Estimates, from a fitted model

# ML-estimated band gap energy [eV]; ML-estimated bulk modulus [GPa]; ML-estimated Debye temperature [kelvins]
KAg₂.₈₂Cu₀.₁₈Se₂: 0.98, 35.5, 160
Mn₂O₈W₃: 1.67, 156, 384
Ba3Si0.69Ge0.31O: 0.53, 42.2, 208
Y₄Al₁.₉Sc₀.₁O₉: 6.19, 138, 548
AgBrGa₂Se₃: 2.28, 30.7, 187
Se₄SnSr₂: 1.85, 32.1, 196
HoInS₄Sr: 2.72, 58, 264
Pb0.96Ba0.04F2: 5.71, 59, 213